1. 3C-Ag, Sc as a dilute alloying solute: ML-r2SCAN heat of solution from its element -0.50 eV